# Values estimated by a neural network (not calculations)

[ML-r²SCAN] Sc6Si7Ni6Ge7 (Amm2, #38): intraband plasma frequency = 3.2 eV
[ML-r²SCAN] CoBiS (P2_13, #198), Bi–Co exchange defect, charge: 0: close anti-site pair energy = 4.4 eV
[ML-r²SCAN] RuNi3Ti8 (P2_1, #4): intraband plasma frequency = 1.8 eV
[ML-r2SCAN+rVV10] Cd4MgTe7S (113) (P2_1/m, #11): ionization potential = 5.1 eV
[ML-r2SCAN+rVV10] Na2GeSeS2 (Imm2, #44), neutral sodium vacancy defect, Na-rich regime: defect formation enthalpy ΔH_f = 3.4 eV
[ML-r²SCAN] ZnCaGe2Sb4 (I-42m, #121): modulus of rigidity = 9 GPa
[ML-r²SCAN] Ga dissolved in Ag at 550 K: Gibbs energy of GB segregation = -0.2 eV
[ML-r²SCAN] Ni–Co metallic glass (67 at.% Ni and 33 at.% Co) (remark: a learned potential made the glass): density ρ = 9.0 g/cc
[ML-r2SCAN+rVV10] hexagonal LaZn5 (10-10)/trigonal HfS2 (0001), fit 2 (remark: this method failed a lab check): work per unit area to separate the interface into two free surfaces = 1.3 J/m2
[ML-HSE] Ga3Ca3Ge2SbO14 (P321, #150), substitutional aluminum on the antimony site (remark: further charges may be stable): transition level ε(0/−) measured from the VBM = 1.3 eV
[ML-r2SCAN+rVV10 with HSE06 band edges] 6H SiC (0001)B/rhombohedral Ca2Pt3O8 (0001) interface: VBM of SiC relative to Ca2Pt3O8 = 1.3 eV
[ML-r²SCAN] USc3Pr3O12 (P1, #1) (remark: without LO-TO splitting): maximum zone-center phonon frequency (no LO-TO splitting) = 718 cm-1